Machine-learning estimates for known or invented materials

With ML-r²SCAN+rVV10 with HSE06 band edges, we obtain for a substitutional Cl impurity at the Se site in rhombohedral Bi2MgSe4 (No. 166) (in the growth that favours it most) (remark: further charges may be stable) a formation energy with Fermi level at valence band top (charge 0) of 0.91 eV. Calculations on As on Se's site in GdAl2Se4 (P4/nnc) (in the growth that favours it most) with ML-r²SCAN+rVV10 with HSE06 band edges (remark: further charges may be stable) yield a formation energy with Fermi level at valence band top (charge 0) of 1.17 eV. With ML-r²SCAN with HSE06 band edges, we obtain for a substitutional O impurity at the Se site in orthorhombic CaSc2Se4 (No. 62) (in the growth that favours it most) (remark: further charges may be stable) a formation energy with Fermi level at valence band top (charge 0) of 1.05 eV. Calculations on a substitutional N impurity at the O site in monoclinic SrNb2O6 (in the growth that favours it most) with ML-r²SCAN with HSE06 band edges (remark: further charges may be stable) yield a formation energy with Fermi level at valence band top (charge 0) of 2.64 eV. With ML-r²SCAN with HSE06 band edges, we obtain for Ga on La's site in LaPO4 (I-4) (in the growth that favours it most) (remark: further charges may be stable) a formation energy with Fermi level at valence band top (charge 0) of 2.06 eV. With ML-r²SCAN with HSE06 band edges, we obtain for Ho on Ag's site in AgBiCr2O8 (I-4) (in the growth that favours it most) (remark: further charges may be stable) a formation energy with Fermi level at valence band top (charge 0) of 2.06 eV. Calculations on a substitutional O impurity at the S site in rhombohedral WS2 (No. 160) (in the growth that favours it most) with ML-r²SCAN+rVV10 with HSE06 band edges (remark: further charges may be stable) yield a formation energy with Fermi level at valence band top (charge 0) of 0.48 eV. Calculations on a vacant Zn site in tetragonal Ag2ZnGeTe4 (No. 82) (in the growth that favours it most) with ML-r²SCAN+rVV10 with HSE06 band edges (remark: further charges may be stable) yield a formation energy with Fermi level at valence band top (charge 0) of 1.04 eV.